Learned estimates of DFT results for real and hypothetical materials (not simulated directly)

Fm-3m TiN(100) on I41/a CaMoO4(001) | ML-r2SCAN+rVV10 | shortest distance across the interface: 2.04 Å
Cs2KMoCl6 (Fm-3m) | ML-r2SCAN+U | estimated minimum direct energy gap: 3.74 eV
kesterite SnBeCu$_2$Se$_4$, (101) slab, from the bulk band edges | ML-HSE06 hybrid DFT | E$_{vac}$ − E$_{CBM}$: 4.58 eV
MnBaF$_4$ (I4$_1$/a) | ML-r2SCAN+U | ab-plane hole mass: 21.4 m0
Mg$_9$CaGe$_3$ (C2/m) | ML-r2SCAN meta-GGA | interband imaginary permittivity ε″ at 0.5 eV: 81
M-TaYbO$_4$ | ML-r2SCAN meta-GGA | estimated minimum direct energy gap: 0.95 eV
PtCu6Au (P4/mmm) | ML-r2SCAN meta-GGA | interband imaginary permittivity ε″ at 1.25 eV: 28.8
Y3HfMg12 (P4/mmm) | ML-r2SCAN meta-GGA | worst-axis ρ$_{0λ}$: 19.0 ×10⁻¹⁶ Ω m²
Zn$_2$Pd$_8$V (C2/m) | ML-r2SCAN meta-GGA | cohesive energy including spin-orbit coupling: 4.02 eV atom⁻¹
Au$_3$Co$_4$V (I4/mmm) | ML-r2SCAN meta-GGA | elastic modulus c$_{33}$: 193 GPa
Sr6HgSb3Au10 (R-3m) | ML-r2SCAN meta-GGA | Q$_{LSP}$ (−ε′/ε″) at 633 nm: 0.13
MgOHCl (Pnma), (101) slab, from the bulk band edges | ML-HSE06 hybrid DFT | E$_{vac}$ − E$_{CBM}$: 1.64 eV
ordered RuSe$_{0.5}$S$_{1.5}$ (P2$_1$) | ML-r2SCAN meta-GGA | estimated volume deformation potential of the band gap a$_V$: 0.41 eV
Ca$_5$Na$_2$Ge$_3$As$_4$ (P1) | ML-r2SCAN+rVV10 and r2SCAN | elastic modulus c$_{33}$: 81 GPa
amorphous Co84Si7Sc9 | ML-r2SCAN meta-GGA (remark: a learned potential made the glass) | mean coordination number: 12.5
Cr2Pt9In (P4/mmm) | ML-r2SCAN meta-GGA | interband imaginary permittivity ε″ at 1.5 eV: 32.1